A fitted model's guesses (not calculations):

With ML-r²SCAN, we obtain for aluminum germanium oxynitride glass (Ge/(Al+Ge) = 0.47, N/(N+O) = 0.13) (remark: a learned potential made the glass) an estimated band gap including tail states of 3.13 eV.
With ML-HSE06, we obtain for amorphous Y72La25Si3 oxide (remark: a learned potential made the glass) an estimated band gap including tail states of 4.81 eV.
Calculations on As0.11Sb0.12S0.77 glass with ML-r2SCAN+D3 (remark: a learned potential made the glass) yield an estimated gap without tail states of 1.77 eV.
Calculations on Ga0.37Y0.32Ti0.31O1.655 glass with ML-r²SCAN (remark: a learned potential made the glass) yield an estimated band gap including tail states of 3.41 eV.